TiN(110)/single-layer SnS was studied in ML-r2SCAN+rVV10, where its rigid work of separation equals 3.32 J m-2.
Al2BaO6Ti (R-3, No. 148) was studied in ML-hybrid DFT (HSE06), where its E_form equals -3.18 eV per atom.
amorphous SiO2/HfO2 with an oxide layer of Bi was studied in ML-DFT (r2SCAN) (remark: a learned potential made the glass; this method failed a lab check; the HfO2 is largely crystalline), where its threshold voltage shift equals -0.719 V.
I4/mcm CoSn2(100) on P21/c NdSe2(100) was studied in ML-r2SCAN+rVV10 with HSE06 band edges (remark: this method failed a lab check; 4f levels left out), where its Ec − EF at the interface equals -0.13 eV.
Within ML-DFT (r2SCAN), As2LiSc3Se2 (P-4m2, No. 115) is found to have a Tr(κL)/3 of the isotopically pure material at 300 K (BTE, r2SCAN functional) of 10.8 W/m-K.
Within ML-DFT (r2SCAN), Te/Cu site exchange in Br2Cu2O5Te2 (P-4, No. 81) (charge: 0) is found to have a defect formation energy E_form of a closely spaced antisite pair of 2.46 eV.
Within ML-DFT (r2SCAN), Al5O12Sm3 (Ia-3d, No. 230) is found to have a static dielectric constant κ of 11.3.
AsRuTi4 (P3m1, No. 156) was studied in ML-DFT (r2SCAN), where its estimated band gap equals 0.00 eV.
Within an ML model of the study of a defect (r2SCAN, against HSE06's band edges), Mo on Ta's site in Li4Ta3NbO12 (R3) (remark: further charges may be stable) is found to have a defect formation energy for a midgap Fermi level, minimized over the allowed atomic chemical potentials of -0.56 eV.
Within ML-r2SCAN+rVV10 with HSE06 band edges, TiN(100)/single-layer WS2 (remark: this method failed a lab check) is found to have an Ec − EF at the interface of 0.12 eV.
Within ML-DFT (r2SCAN), YIn3O6 (Pmc21) (temperature: 300) is found to have a Tr(κL)/3 of the isotopically pure material at 300 K (BTE, r2SCAN functional) of 3.3 W/m-K.
magnesium hexafluorogermanate (P3, No. 143) was studied in ML-DFT (r2SCAN), where its bulk elastic modulus equals 35.3 GPa.